Estimates for ideal, clean interfaces

We ran estimated r2SCAN+rVV10 on a BiTi8O7(010)/WC(10-11) junction and found that its work of separation is 3.4 J/m^2.